Read every value below as a machine-learned estimate of what the stated method would give, not as a calculation or measurement. Some random noise has been added.

The neutral-pair binding energy for the first-neighbour pair formed by Sc at a site normally held by W and P on the S sublattice in ML WS2, according to surrogate HSE06, is 0.6 eV.
When the vacancy-Mg pair (Vac<sub>S</sub>–Mg<sub>Mo</sub>) in 2H-MoS<sub>2</sub> is treated with surrogate HSE06, the binding energy (positive if they attract) (between neutral defects) is about 2.2 eV.
[surrogate HSE06] The binding energy (positive if they attract) (between neutral defects) for a defect pair of Zr on the Ti site and the Mo interstitial (Zr<sub>Ti</sub>–Mo<sub>i</sub>) in rutile TiO<sub>2</sub> is 0.8 eV.
The surrogate HSE06 functional places the binding energy E_b for neutral pair from neutral constituents (> 0 is attractive) for Sb on O's site next to Sb on O's site in rhombohedral LaAlO3 (R-3c) at 2.0 eV.
Property: binding energy (positive if they attract) (between neutral defects); system: H on O's site next to interstitial C in bixbyite In2O3 (Ia-3); surrogate HSE06 value: 0.5 eV.
For the pair binding energy for neutral pair from neutral constituents (positive = bound) for the Al-Y pair ($\mathrm{Al_{i}}$–$\mathrm{Y_{Zn}}$) in cubic SZn, the surrogate HSE06 value is about 0.7 eV.
This section concerns Bi on Si's site next to Cl on C's site in 4H-SiC (P63mc), whose pairing energy (neutral defects, positive = bound) in surrogate HSE06 is about 0.9 eV.
Property: pairing energy for neutral pair from neutral constituents (positive if bound); system: a defect pair of Bi replacing N and Bi replacing N (BiN–BiN) in BN (F$\bar{4}$3m); surrogate HSE06 value: 0.8 eV.
If you need the pairing energy (neutral defects, > 0 is attractive) for iron at an interstitial site paired with platinum at an interstitial site in wurtzite zinc oxide, surrogate HSE06 gives 1.0 eV.
For a copper–tantalum defect pair (Cu_i–Ta_i) in zinc-blende cadmium telluride, we find the surrogate HSE06 complex binding energy (positive = bound) for neutral defects to be 1.3 eV.
[surrogate HSE06] The association energy (neutral defects, positive = bound) for a vacancy of Te next to Ge on Cd's site in zinc-blende CdTe (F-43m) is 1.0 eV.
